Machine-learning estimates, not calculations

estimated r2SCAN+rVV10 run on VB2 (10-11) (P6/mmm)/YSi2 (11-20) (P6/mmm) interface finished: work of interfacial separation = 2.16 J/m2
estimated r2SCAN+rVV10 run on Ti3Se4 (10-10) (P6_3/m)/NiAs (10-10) (P6_3/mmc) interface finished: work of interfacial separation = 1.49 J/m2